Surrogate-model predictions

Compound & Symmetry & System & Functional & Remark & Result \\
\hline
4H-SiC & - & complex of a Cl_C substitution and an extra, interstitial manganese atom & ML-HSE06 & - & complex binding energy for total charge +2 1.19 eV \\
α-Al2O3 & - & one Y atom in place of a host Al atom as a nearest neighbour of an extra K atom between lattice sites & estimated HSE06 & shallow levels aren't counted & location of ε(+1/-1) above the valence band edge 7.43 eV \\
cubic BN & - & cadmium on the boron site paired with a V_N vacancy & surrogate HSE06 & - & charge-conserving binding energy for Cd_B(-1) + v_N(+1) → Cd_B–v_N(0) 3.98 eV \\
baddeleyite (ZrO2) & - & Sn_Zr substitution beside Li at a Zr site & ML-estimated HSE06 & - & binding energy (positive if they attract) (between neutral defects) 0.33 eV \\
TiO2 & P42/mnm & As migration by the vacancy mechanism, rutile, on O's site, paired with a vacancy of O, charge -1 & surrogate r2SCAN & - & migration barrier 2.74 eV \\
romarchite (SnO) & - & complex of Mg on the Sn site and Sb in place of one Sn atom & ML-estimated HSE06 & shallow levels aren't counted & transition level above valence band (+1/-1) 0.24 eV \\
Si-I & - & interstitial Cl atom next to one Cr atom in an interstitial position & ML-estimated HSE06 & - & complex binding energy for total charge +1 0.93 eV \\
wurtzite GaN & - & Se on N's site next to interstitial Ga & surrogate HSE06 & shallow levels aren't counted & +4/+2 level below the conduction band minimum 1.7 eV \\
InGaZnO4 & P2/m & complex of As on the In site and a B_Zn substitution, an ordered alloy & ML-predicted HSE06 & shallow levels aren't counted & ε(+3/+1) measured down from the conduction band edge 0.75 eV \\
WSe2 & P63/mmc & Ru migration by the interstitial mechanism, bulk 2H, charge +2 & surrogate HSE06 & - & rate-limiting migration barrier 1.59 eV \\
bixbyite In2O3 & Ia-3 & Be substituting for In adjacent to a single Mg atom replacing In & ML-predicted HSE06 & shallow levels aren't counted & transition level below conduction band (0/-1) 1.11 eV \\
diamond & - & one Sn atom in place of a host C atom next to one Li atom in an interstitial position & ML-HSE06 & - & complex binding energy for total charge 0 1.37 eV \\
germanium & - & nearest-neighbor pair of an extra, interstitial Cu atom and N in place of one Ge atom & ML-HSE06 & - & charge-neutral pair binding energy 1.48 eV \\
HfZrO4 & Pc & Ag on Hf's site next to Li on Zr's site, an ordered alloy & surrogate HSE06 & - & binding energy (positive if they attract) (between neutral defects) 1.29 eV \\
ferroelectric orthorhombic HfO2 & - & Cr interstitial next to a Cu atom at an interstitial site & estimated HSE06 & - & neutral binding energy 0.95 eV \\
rutile GeO2 & P42/mnm & vacancy on the O site paired with a Na atom at an interstitial site & estimated HSE06 & - & binding energy (positive if they attract) (Fermi level at the valence band's top) -0.53 eV \\
wurtzite AlN & - & Si on Al's site next to Zn on Al's site & ML-predicted HSE06 & shallow levels aren't counted & transition level above valence band (+1/0) 0.41 eV \\
2H-WS2 & P63/mmc & vacant S site and an interstitial Na atom on neighbouring sites & surrogate HSE06 & - & fixed-charge binding energy for v_S(-1) + Na_i(+1) + e⁻ → v_S–Na_i(-1) 0.9 eV \\
bixbyite Sc2O3 & - & 1NN complex of C occupying one O site with Zn substituting for Sc & ML-predicted HSE06 & shallow levels aren't counted & (+5/+3) level measured from the valence band maximum 2.24 eV \\
InP & F-43m & C_P + V_P complex in the 0 charge state, zinc-blende & ML-estimated r2SCAN & - & activation energy for migration 2.31 eV \\
zinc-blende SiGe & - & complex of a vanadium interstitial defect and Si-site O, ordered alloy phase & ML-estimated HSE06 & - & binding energy (positive if they attract) (O_Si(0) + vanadium_i(+1) → O_Si–vanadium_i(+1)) 1.54 eV \\
La2O3 & - & Cd_La–V_La pair carrying total charge -3, hexagonal & ML-estimated r2SCAN & - & hopping barrier for long-range diffusion 1.58 eV \\
sphalerite ZnSe & - & Ba_Zn-Cl_Se complex & ML-predicted HSE06 & - & complex binding energy with E_F at the conduction band's bottom 0.36 eV \\
sinoite (Si2N2O) & - & C_N substitutional defect directly beside the Ta_Si substitutional defect & ML-HSE06 & shallow levels aren't counted & ε(+1/0) referenced to the valence band edge 1.2 eV \\
α-quartz SiO2 & P3221 & complex of C in place of one O atom and an O_i interstitial & estimated HSE06 & - & neutral complex dissociation energy 4.55 eV \\
Mo & Im-3m & Bi on Mo moving with a neighbouring V_Mo, bcc & ML-predicted r2SCAN & - & kinetic barrier to long-range diffusion 1.75 eV \\
β-Ga2O3 & C2/m & vacancy of Ga next to interstitial Cu & ML-HSE06 & - & Fermi-level-dependent binding energy at the conduction band's bottom 2.88 eV \\
zircon-type ZrSiO4 & - & complex of an Al_Zr substitution and an extra, interstitial Ni atom & ML-estimated HSE06 & shallow levels aren't counted & ε(+1/0) referenced to the valence band edge 3.06 eV \\
rutile SnO2 & - & nearest-neighbour pair of B on the Sn sublattice and Ge occupying one Sn site & estimated HSE06 & - & fixed-charge binding energy (q = -1) 0.06 eV \\